crystal	symmetry	theory	interband ε2 (1 eV)
Nb3Co2Cu2Ni4Rh	P4/nmm	ML-DFT (r2SCAN)	46.9
Bi2ZnN	P-3m1	ML-DFT (r2SCAN)	16.6
YNiC2	P4/nmm	ML-DFT (r2SCAN)	13.7
Zr2Ta3W	R-3m	ML-DFT (r2SCAN)	35.7
ZrTi2Al3B2Pd	R-3m	ML-DFT (r2SCAN)	32.5
Mg5RhZn4	P4/mmm	ML-DFT (r2SCAN)	60
Mn4FeCo7Ga2Sn2	P-6m2	ML-DFT (r2SCAN)	21.5
VNb2N2	Immm	ML-DFT (r2SCAN)	31.4
IrAs	P63/mmc	ML-DFT (r2SCAN)	24.2
Cu3Zn2Mn8	P2/m	ML-DFT (r2SCAN)	34.4
CaNi2Te	Pm	ML-DFT (r2SCAN)	19.0
Be3Ni8Al	R3m	ML-DFT (r2SCAN)	44.1
Y3Mg3Fe5Sn15Ir3	R-3m	ML-DFT (r2SCAN)	32.6
Sc2BeN	Cmcm	ML-DFT (r2SCAN)	19.2
BaNiPdGe	R3m	ML-DFT (r2SCAN)	11.3
Ba2Ga2AsN	P4/nmm	ML-DFT (r2SCAN)	7.1
Zr2Nb3Cu3Pd9Pt4	C2/m	ML-DFT (r2SCAN)	34.3
In8Cu2Ag3PtSe18	P1	ML-r2SCAN+rVV10	4.14
InGa8Au2	C2/m	ML-DFT (r2SCAN)	68
CaMoRuAs2	I-4m2	ML-DFT (r2SCAN)	21.8
Pd2SnIn	Pmmn	ML-DFT (r2SCAN)	21.9
Pr4Cd6Cu4Sn3Sb9	Cmc21	ML-r2SCAN+rVV10	22.0
Sc2NbGe2	P4/mbm	ML-DFT (r2SCAN)	28.1
Ca2IrPd	R3m	ML-r2SCAN+rVV10	15.7